Throughout this document, values are a machine-learned model's estimates of what the named functional would produce, not calculations or measurements. Some random noise has been added.

Our estimated r2SCAN estimate of the segregation energy (best interface site versus semiconductor bulk, negative values favour pile-up) for the La/Si(001) heterointerface hosting H at an interstitial site (remark: an idealized interface) is -2.1 eV.
If estimated r2SCAN+rVV10 is used for V-ended VB2(0001) (aluminium diboride structure) covered first with 0.29 ML of C and then with Cd(0001) (remark: this method has passed no lab check, and failed one on pairs that react), the resulting work of separation (relaxed separated slabs minus the joined interface, per unit area, with the impurity on its preferred side) is 2.2 J/m².
In this work, the defect-defect binding energy for the 1NN complex of interstitial C with the H_O substitutional defect in MgO (Fm-3m) (remark: all defects neutral) at the estimated HSE06 level is 4.3 eV.
Next is the Ru(0001)/ε-TaN-type TaN(11-20) interface with C at an areal density of 4.8 nm^-2 (remark: this method has passed no lab check, and failed one on pairs that react), where estimated r2SCAN+rVV10 puts the work of separation (relaxed separated slabs minus the joined interface, per unit area, with the impurity on its preferred side) at about 2.0 J/m².
Estimated r2SCAN puts the dopant segregation energy for an extra Ag atom between lattice sites in the interfacial region of ScSi/Ge(001) (remark: an idealized interface) at -2.7 eV.
With estimated HSE06, the pairwise binding energy for O occupying one Se site and an adsorbed Fe atom side by side in monolayer MoSe2 (remark: all defects neutral) is about 0.2 eV.
According to estimated HSE06, the binding energy for an extra F atom on the monolayer immediately neighbouring one Bi atom in place of a host Mo atom in monolayer MoTe2 (remark: all defects neutral) equals 1.4 eV.
Evaluating the pairwise binding energy for an extra B atom on the monolayer adjacent to a single Ti adatom in monolayer WS2 (remark: all defects neutral) with estimated HSE06 gives 4.21 eV.
Density functional theory with estimated r2SCAN+rVV10 puts the relaxed film-substrate work of separation for the TiAl(101)-on-La2SiO5(-101) (X1 oxyorthosilicate structure) interface carrying 9.7 atoms of F per square nanometre (remark: this method failed a lab check: a work of adhesion's change between two substrates) at about 0.6 J/m2.
Estimated r2SCAN+rVV10 predicts the interfacial work of separation (both surfaces relaxed, impurity retained by the one that binds it more strongly) for a layer of TiN(001) on a substrate of NaCl(001) (rock salt structure) with 1/4 ML of H sandwiched between them (remark: this method failed a lab check: a work of adhesion's change between two substrates) to be 0.4 J/m².
Modelling the amorphous TiZrO4/Ge(001) interface with a single O interstitial (remark: an idealized interface; a learned potential made the glass) with estimated r2SCAN, one finds that the segregation energy (dopant energy at the best interface site minus that inside the semiconductor) is about -1.0 eV.
Note on the Be4V complex in Si (Fd-3m) with one H atom in an interstitial position attached (remark: all defects neutral): incremental interstitial binding energy with estimated HSE06 is about 2.2 eV.
For one Cu atom in an interstitial position at the buried interface of Ru2Si-covered Ge(111) (remark: an idealized interface), estimated r2SCAN gives the segregation energy (dopant energy at the best interface site minus that inside the semiconductor) as about -1.6 eV.
